Estimates, from a fitted model

# ML-estimated Debye temperature [kelvins]; ML-estimated room-temperature thermal conductivity [W/(cm K)]; ML-estimated melting point T_m [kelvins]; ML-estimated volume per atom [Å³]; ML-estimated shear modulus [GPa]
I4/mmm LaSr0.61Ba0.39NiO4, 376 0.032 1815 13.48 62
Ca3Ge4Pt4, 252 0.13 1491 19.66 40
Sr3Sc2Ge3O12, 520 0.035 2018 13.18 67
Zr0.99Fe1.01, 389 0.44 1801 16.31 64
Ti3BeB, 643 0.30 1904 13.08 110
DyMo2Yb2C, 215 0.059 1506 20.1 39
NdP2, 345 0.025 1740 21.5 45
ZnAgP, 279 0.018 1155 17.21 37
Bi4V2Tm, 161 0.032 1159 24.8 25
Ga3S4, 300 0.025 1332 21.8 24
Ir0.9Yb0.1, 345 0.49 2530 15.05 170
Nb0.71Zr0.29, 215 0.16 2063 19.61 25
AlTe4S8, 190 0.011 651 27.1 11
Lu0.95Ti0.05MnSi, 333 0.037 1767 17.61 66
I-43m Ca3Mn4Ge4, 318 0.033 1433 20.2 41
Ge5CdP, 283 0.021 823 21.9 33
orthorhombic SiPtGa2 (Cmcm, orthorhombic), 302 0.25 1030 15.92 55
Ir5Ga2Hf3, 276 0.12 2269 16.14 90
Sr3Si13Ir4, 367 0.11 1615 17.43 58
YbSn8Cr4, 248 0.045 1084 20.6 37
TaSe1.9Te0.1, 194 0.040 1598 22.2 27
C4Rh4Ca, 390 0.13 1539 12.52 68
tetragonal Sr2CuTe0.44W0.56O6 (I4/m, tetragonal), 388 0.023 1828 12.47 57
PbZn2S4, 231 0.013 1106 22.8 19